{"compound": "Co4Mo3S5", "space_group": "Pc, #7", "system": "(010)-oriented surface", "method": "an ML model of the study of adsorption in HSE06 (starting from r2SCAN's structures)", "ΔE_Cl* (HSE06) [eV]": -0.5}
{"compound": "Ge11Si18As3", "space_group": "P1", "system": "(1-20) surface", "method": "ML-RPBE", "nitrogen adsorption energy calculated with the RPBE functional [eV]": -0.2}
{"compound": "Ca9Al2GaN9", "space_group": "C2", "system": "(11-1) surface", "method": "an ML model of the study of adsorption in HSE06 (starting from r2SCAN's structures)", "ΔE_ads(CO) at the HSE06 level [eV]": -1.7}
{"compound": "Al5Co5Ni5Sn2Se5", "space_group": "Pm-3m, #221", "system": "(100)-oriented surface", "method": "an ML model of the study of adsorption in HSE06 (starting from r2SCAN's structures)", "ΔE_H* (HSE06) [eV]": -0.4}
{"compound": "MgTi3N4", "space_group": "Cmmm, #65", "system": "(131)-oriented surface", "method": "an ML model of the study of adsorption in HSE06 (starting from r2SCAN's structures)", "ΔE_ads(CO) at the HSE06 level [eV]": -0.5}
{"compound": "La2TaSn4Ir6Au3", "space_group": "P-4m2, #115", "system": "(112)-oriented surface", "method": "ML-RPBE", "hydrogen adsorption energy calculated with the RPBE functional [eV]": -0.6}
{"compound": "MgNi2Ga", "space_group": "Fm-3m, #225", "system": "(331)-oriented surface", "method": "ML-r2SCAN", "E_ads(H) from r2SCAN [eV]": -0.8}
{"compound": "Ta11W5Pb", "space_group": "P4/nmm, #129", "system": "(102)-oriented surface", "method": "an ML model of the study of adsorption in HSE06+D4 (starting from r2SCAN's structures)", "HSE06-D4 adsorption energy of CO [eV]": -3.2}
{"compound": "Sc2Ni9Ir", "space_group": "P-6m2, #187", "system": "(0001)-oriented surface", "method": "an ML model of the study of adsorption in HSE06 (starting from r2SCAN's structures)", "ΔE_H* (HSE06) [eV]": -1.0}
{"compound": "Nb2W2C3", "space_group": "C2/m, #12", "system": "(31-1)-oriented surface", "method": "ML-r2SCAN", "CO adsorption energy (r2SCAN) [eV]": -1.9}
{"compound": "Cu2ScAlTe4", "space_group": "I-4", "system": "(110) surface", "method": "an ML model of the study of adsorption in HSE06 (starting from r2SCAN's structures)", "ΔE_ads(CO) at the HSE06 level [eV]": -0.7}
{"compound": "Rb3Na3MnBr8", "space_group": "R-3m, #166", "system": "(11-23)-oriented surface", "method": "ML-RPBE", "hydrogen adsorption energy calculated with the RPBE functional [eV]": 1.5}